Estimated by a model fitted to DFT

ML-estimated r2SCAN+rVV10 gives Bi(0001) (R-3m) deposited on Be2C(111) (Fm-3m) (remark: this method failed a lab check: work of separation) a work of separation W_sep of 0.39 J/m2.
ML-estimated r2SCAN+rVV10 predicts that TiAlN2(001) (P4/mmm) [rock salt (100)] deposited on LaSn3(100) (Pm-3m) has a work of separation W_sep of 1.5 J/m2.
ML-estimated r2SCAN+rVV10 predicts that Fe3Si(110) (Fm-3m) deposited on WTe2(001) (Pmn21) has a work of separation W_sep of 1.05 J/m2.
ML-estimated r2SCAN+rVV10 gives Pm-3m YAg(110) on P6/mmm YSi2(10-10) a work of separation W_sep of 2.16 J/m2.
ML-estimated r2SCAN+rVV10 gives GaN(10-10) (P63mc) deposited on Ba2ZnAs2(110) (Ibam) a work of separation W_sep of 0.89 J/m2.
ML-estimated r2SCAN+rVV10 predicts that Nb(110) (Im-3m) deposited on LiOH(001) (P4/nmm) (remark: this method failed a lab check: work of separation) has a work of separation W_sep of 0.54 J/m2.
ML-estimated r2SCAN+rVV10 predicts that Pd3B(001) (Pnma) deposited on TiW(110) (Fd-3m) [bcc (110)] has a work of separation W_sep of 4.38 J/m2.
ML-estimated r2SCAN+rVV10 predicts that Ti8C5(01-12) (R-3m) deposited on SnO(001) (P4/nmm) (remark: this method failed a lab check: work of separation) has a work of separation W_sep of 0.94 J/m2.
ML-estimated r2SCAN+rVV10 gives KDyS2(0001) (R-3m) deposited on PrOI(001) (P4/nmm) a work of separation W_sep of 0.18 J/m2.
ML-estimated r2SCAN+rVV10 gives Ti5Si4(001) (P41212) deposited on CoF2(110) (P42/mnm) (remark: this method failed a lab check: work of separation) a work of separation W_sep of 1.98 J/m2.
ML-estimated r2SCAN+rVV10 gives HfSi2(001) (Cmcm) deposited on TiSe2(0001) (P-3m1) a work of separation W_sep of 0.82 J/m2.
ML-estimated r2SCAN+rVV10 gives I-43d Y2C3(110) on Cmc21 BaMgF4(010) (remark: this method failed a lab check: work of separation) a work of separation W_sep of 1.12 J/m2.
ML-estimated r2SCAN+rVV10 gives I4/mcm Ni2B(101) on Cmcm NiB(111) a work of separation W_sep of 4.76 J/m2.
ML-estimated r2SCAN+rVV10 predicts that Fe(110) in contact with Zr-terminated orthorhombic perovskite-type CaZrO3(010) (remark: this method failed a lab check: a work of adhesion's change between two substrates) has a work of separation W_sep of 1.74 J/m2.
ML-estimated r2SCAN+rVV10 gives Nb2Se3(10-1) (P21/m) deposited on ScPd3(110) (Pm-3m) a work of separation W_sep of 1.61 J/m2.
ML-estimated r2SCAN+rVV10 gives VNi3(001) (I4/mmm) deposited on Bi2Se3(0001) (R-3m) (remark: this method failed a lab check: work of separation) a work of separation W_sep of 2.24 J/m2.
ML-estimated r2SCAN+rVV10 predicts that Fd-3m LaNi2(100) on Pm-3n Nb3Te(110) has a work of separation W_sep of 3.67 J/m2.
ML-estimated r2SCAN+rVV10 predicts that Mo2N(001) (I41/amd) deposited on InGaAs2(100) (P-4m2) [zincblende (110)] (remark: this method failed a lab check: work of separation) has a work of separation W_sep of 1.77 J/m2.
ML-estimated r2SCAN+rVV10 predicts that TbZn(100) (Pm-3m) deposited on WSi2(001) (I4/mmm) has a work of separation W_sep of 3.45 J/m2.
ML-estimated r2SCAN+rVV10 predicts that TmTl(111) (Pm-3m) deposited on Ca2Sn(100) (Pnma) (remark: this method failed a lab check: work of separation) has a work of separation W_sep of 1.47 J/m2.
ML-estimated r2SCAN+rVV10 gives Ag(001) in contact with antifluorite-type Li2O(111) (remark: this method failed a lab check: a work of adhesion's change between two substrates) a work of separation W_sep of 0.67 J/m2.
ML-estimated r2SCAN+rVV10 predicts that LaSn3(110) (Pm-3m) deposited on PrMg(110) (Pm-3m) has a work of separation W_sep of 1.87 J/m2.
ML-estimated r2SCAN+rVV10 gives Sr(10-11) (P63/mmc) deposited on Re(0001) (P63/mmc) a work of separation W_sep of 2.15 J/m2.
ML-estimated r2SCAN+rVV10 predicts that Li(110) in contact with rock salt-type LiF(001) (remark: this method failed a lab check: a work of adhesion's change between two substrates) has a work of separation W_sep of 0.37 J/m2.